Estimated by a model fitted to DFT

MnAl(001) grown on AgScO2(01-12) was studied in surrogate r2SCAN+rVV10 (remark: this method failed a lab check: work of separation), where its work of separation equals 2 J/m².
the MgWO4(−111) (wolframite structure)–Pb(111) interface was studied in surrogate r2SCAN+rVV10 (remark: this method failed a lab check: a work of adhesion's change between two substrates), where its work of separation equals 0.35 J/m².
tetragonal MoO2(100) grown on V3Sb(110) was studied in surrogate r2SCAN+rVV10, where its work of separation equals 4.12 J/m².
the HfO2(111) (baddeleyite structure)–Ce(111) interface was studied in surrogate r2SCAN+rVV10 (remark: this method failed a lab check: a work of adhesion's change between two substrates), where its work of separation equals 1.85 J/m².
Fd-3m LaNi2(100) on P4/mbm KAlF4(001) was studied in surrogate r2SCAN+rVV10 (remark: this method failed a lab check: work of separation), where its work of separation equals 0.82 J/m².
MoN(10-10) grown on NdCd(100) was studied in surrogate r2SCAN+rVV10, where its work of separation equals 3.13 J/m².
the Ti-terminated Ti5Si3(10−11) (Mn5Si3 structure)–Ta(110) interface was studied in surrogate r2SCAN+rVV10 (remark: this method has passed no lab check, and failed one on pairs that react), where its work of separation equals 4.12 J/m².
Within surrogate r2SCAN+rVV10, TiSi2(001) (Fddd) grown on KTbS2(0001) (remark: this method failed a lab check: work of separation) is found to have a work of separation of 0.3 J/m².
ThGe(100) grown on AuSn(0001) was studied in surrogate r2SCAN+rVV10, where its work of separation equals 2.17 J/m².
Fm-3m InTe(100) on P4/mmm MnPt(001) was studied in surrogate r2SCAN+rVV10, where its work of separation equals 2.24 J/m².
TaN(11-20) (P-6m2) grown on NiSb2(010) was studied in surrogate r2SCAN+rVV10, where its work of separation equals 2.55 J/m².
Within surrogate r2SCAN+rVV10, Mg(10-11) grown on AgGaSe2(101) (remark: this method failed a lab check: work of separation) is found to have a work of separation of 1.19 J/m².
the MoSi-terminated Mo3Si(001) (A15 structure)–RuAl(110) interface was studied in surrogate r2SCAN+rVV10 (remark: this method has passed no lab check, and failed one on pairs that react), where its work of separation equals 4.37 J/m².
Within surrogate r2SCAN+rVV10, YH2(111) grown on CuS(0001) is found to have a work of separation of 3.32 J/m².
Within surrogate r2SCAN+rVV10, SiC2N4(110) grown on CuAlS2(110) is found to have a work of separation of 0.45 J/m².
Within surrogate r2SCAN+rVV10, RuB2(001) grown on BaMoO4(101) (remark: this method failed a lab check: work of separation) is found to have a work of separation of 1.25 J/m².